Machine-learning estimates, not calculations

| Compound | Case | Method | Remark | Result |
|---|---|---|---|---|
| 4H-SiC | nearest-neighbour pair of Ag at a site normally held by C and substitutional Si on the C site | ML-estimated HSE06 | shallow levels aren't counted | ε(0/-1) referenced to the valence band edge 1.53 eV |
| polar orthorhombic HfO2 | Nb_Hf-N_i complex | estimated HSE06 | - | energy lowering upon pairing, Nb_Hf(-1) + N_i(-1) → Nb_Hf–N_i(-2) 0.24 eV |